A machine-learned model estimated all of the following values to approximate the stated functional; they are not calculations or measurements. Some random noise has been added.

With exchange and correlation described by ML-predicted HSE06, the interstitial trapping energy for Ru at an interstitial site added to the dopant-decorated vacancy Sb4V in Ge (remark: all defects neutral) is 1.8 eV.
Result for a Na-for-Si substitution paired with O at an interstitial site in zinc-blende SiGe (F-43m, an ordered alloy), ML-predicted HSE06 level, binding energy of the complex (neutral pair from neutral constituents, isolated defects minus complex): 1.4 eV.
For Cd_Ge-V_Ge in zincblende Si0.5Ge0.5 (F-43m, cubic, atomically ordered alloy), we find the ML-predicted HSE06 complex binding energy (positive = bound) for neutral defects to be 2.1 eV.
In the ML-predicted HSE06 description of one W atom in an interstitial position bound to a vacant site bordered by four Mg in substitutional positions in germanium, the attachment energy (one extra neutral interstitial joining a neutral cluster, positive if bound) is about 2.1 eV.
The ML-predicted HSE06 prediction for the interstitial binding energy (relative to the existing neutral cluster and a distant neutral interstitial, positive if bound) of interstitial C bound to the vacancy-dopant cluster AlV in diamond cubic Si (Fd-3m) is 6.0 eV.
The predicted binding energy (positive if they attract) (between neutral defects) for Pt on Ge's site next to Ru on Si's site in zinc-blende SiGe (F-43m, an ordered alloy), using ML-predicted HSE06, is -0.06 eV.
ML-predicted HSE06 | a Sb–Cu defect pair (Sb_Si–Cuᵢ) in diamond cubic elemental silicon (Fd-3m, no. 227) | pair binding energy (neutral pair from neutral constituents, > 0 is attractive) | 0.0 eV
In ML-predicted HSE06, the total binding energy (fully separated minus clustered, neutral charge states throughout) associated with a dopant-vacancy complex of composition Si2Zn2V in germanium is about 1.53 eV.
When a complex of one vacancy and one P and one Zn on adjoining lattice sites in silicon-I is treated with ML-predicted HSE06, the total binding energy (neutral cluster relative to all its separate neutral parts, positive if bound) is 3.6 eV.
In the case of a single Nb interstitial held at the Be4V complex in diamond cubic Si (Fd-3m) (remark: all defects neutral), the interstitial trapping energy from ML-predicted HSE06 is 2.4 eV.
The binding energy of the complex (energy cost of separating the pair) for neutral defects obtained with ML-predicted HSE06 for a complex of W in an interstitial position and F in an interstitial position in zinc-blende Si0.5Ge0.5 (F-43m, compositionally ordered alloy) is 0.9 eV.
In this work, the binding energy (energy released on pairing) for neutral defects for the $\mathrm{v_{Ge}}$–$\mathrm{Be_{Ge}}$ pair in zinc-blende SiGe (atomically ordered alloy) at the ML-predicted HSE06 level is 0.3 eV.
The ML-predicted HSE06 result for the binding energy (positive if they attract) (between neutral defects) of a pair made of a substitutional Sb atom and a substitutional W atom (Sb_Ge–W_Ge) in α-germanium is 1.11 eV.
For the complex binding energy (positive if bound) for neutral defects for the Se–Co complex (Se_Si–Coᵢ) in zinc-blende Si₀.₅Ge₀.₅ (#216, modeled as an ordered alloy), the ML-predicted HSE06 value is 0.8 eV.
